# Predictions of a model fitted to DFT (not calculations)

Crystal  Symmetry  Case  Functional  Result
Hf3NiP4  Pm  -  ML-r2SCAN  ε2^inter(1 eV) 31
HgSr5Te6  C2/m  at a temperature of 300 K  ML-r2SCAN+rVV10  percent 4-phonon contribution to τ⁻¹ of heat-carrying phonons 19
Ge13H9NO2  P21  -  ML-r2SCAN+rVV10  predicted smallest direct gap 1.5 eV
RbK8Br  R3m  -  ML-optB86b-vdW  V/N 52 A^3/atom
anosovite-type tantalum(V) nitride (023) covered by trigonal CaMg2Bi2 (0001)  -  -  ML-r2SCAN+rVV10  interface dipole potential step ΔV -0.6 eV
YMnNp2O8  P-1  neutral O vacancy  ML-r2SCAN+U  vacancy-induced Δμ_tot 2.14 μ_B
BeNLi  P-3m1  -  ML-r2SCAN+rVV10  magnetic moment 0.00 μB/atom
Rb2UI4Cl2  C2/m  -  ML-r2SCAN+U+rVV10  saturation magnetic polarisation Js 0.06 T